# Properties predicted by machine learning for known or invented materials (not first-principles results)

With ML-r2SCAN meta-GGA, we obtain for a (001) slab of SrSnIr$_{2}$O$_{6}$ (C2/m) an ionization potential (IP) of 1.54 eV.

Calculations on the (101) surface of ThAs2O7 (P21) with ML-r2SCAN meta-GGA yield an ionization potential (IP) of 7.74 eV.

Calculations on a (11$\bar{2}$0) slab of Te$_{2}$MoWO$_{12}$ (R3) with ML-r²SCAN+U+rVV10 yield an ionization potential (IP) of 8.41 eV.

With ML-r2SCAN meta-GGA, we obtain for a (311) slab of Mg$_{2}$Zn$_{2}$As$_{3}$ (C2/m) an ionization potential (IP) of 4.42 eV.

Calculations on a (111) slab of C$_{26}$H$_{28}$CoN$_{4}$O$_{12}$ (P$\bar{1}$) with ML-r²SCAN+rVV10 yield an ionization potential (IP) of 4.81 eV.

Calculations on the (102) surface of Ca2GaNbN4 (I-4) with ML-r2SCAN meta-GGA yield an ionization potential (IP) of 3.53 eV.

With ML-r2SCAN meta-GGA, we obtain for a (010) slab of GdPON$_{2}$ (Pna2$_{1}$) an ionization potential (IP) of 4.91 eV.

Calculations on a (10$\bar{1}$0) slab of C$_{4}$H$_{4}$O$_{3}$N$_{2}$ (P31m) with ML-r2SCAN meta-GGA yield an ionization potential (IP) of 6.55 eV.

Calculations on a (11$\bar{2}$2) slab of YN (P$\bar{6}$m2) with ML-r2SCAN meta-GGA yield an ionization potential (IP) of 3.01 eV.

With ML-r²SCAN+rVV10, we obtain for the (110) surface of Zr2SiO6 (P1) an ionization potential (IP) of 6.95 eV.

Calculations on a (100) slab of Na$_{2}$NiMn$_{3}$O$_{8}$ (P4$_{3}$32) with ML-r2SCAN meta-GGA yield an ionization potential (IP) of 4.45 eV.

With ML-r²SCAN+rVV10, we obtain for the (1-10) surface of C11H11F3N2O3S (P-1) an ionization potential (IP) of 5.88 eV.

Calculations on a (110) slab of KTlTa$_{2}$O$_{6}$ (Fm$\bar{3}$m) with ML-r2SCAN meta-GGA yield an ionization potential (IP) of 6.05 eV.

Calculations on a (110) slab of Cd$_{4}$TeO$_{7}$ (F$\bar{4}$3m) with ML-r2SCAN meta-GGA yield an ionization potential (IP) of 6.03 eV.

With ML-DFT (PBEsol), we obtain for a (001) slab of MnGe$_{23}$O$_{48}$ (C2) an ionization potential (IP) of 7.27 eV.

With ML-r²SCAN+D4, we obtain for a (001) slab of ZrO$_{2}$ (Pbca) an ionization potential (IP) of 7.57 eV.